ML-DFT (r2SCAN) gives Rh1 Si1 Sr1 (No. 198) a sunlight absorbed by an opaque piece of 49 %.

ML-DFT (r2SCAN) predicts that Ca2 O6 Sc1 Ta1 (No. 146) has an isochoric specific heat at 298 K of 0.49 J/(g K).